{"compound": "Ag3IrBr2F6", "space_group": "No. 12", "method": "ML-HSE06", "estimated band gap Eg [eV]": 0.2}
{"compound": "Na2Si2O5·10H2O", "space_group": "C2", "method": "ML-HSE06", "estimated band gap Eg [eV]": 6.6}
{"compound": "NaLi3H8Cl12", "space_group": "No. 2", "method": "ML-HSE06", "estimated band gap Eg [eV]": 6.6}
{"compound": "AgSeH", "space_group": "No. 160", "method": "ML-HSE06+D3", "estimated band gap Eg [eV]": 1.7}
{"compound": "C11H20P2O", "space_group": "P21", "method": "ML-HSE06", "estimated band gap Eg [eV]": 5.4}
{"compound": "Ga4SnGeTe8", "space_group": "No. 14", "method": "ML-HSE06", "estimated band gap Eg [eV]": 1.3}
{"compound": "Sr6InN5", "space_group": "No. 2", "method": "ML-HSE06", "estimated band gap Eg [eV]": 1.2}
{"compound": "KCaAsO4", "space_group": "Cmcm", "method": "ML-HSE06", "estimated band gap Eg [eV]": 5.7}
{"compound": "NaSnBO4", "space_group": "No. 19", "method": "ML-HSE06", "estimated band gap Eg [eV]": 4.6}
{"compound": "Bi3HfNbO9", "space_group": "P21", "method": "ML-HSE06", "estimated band gap Eg [eV]": 4.0}
{"compound": "Er2Zn3O6", "space_group": "No. 12", "method": "ML-HSE06", "remark": "4f levels left out", "estimated band gap Eg [eV]": 3.9}
{"compound": "Fr5Sr3As2S4Cl5", "space_group": "No. 2", "method": "ML-HSEsol", "estimated band gap Eg [eV]": 2.9}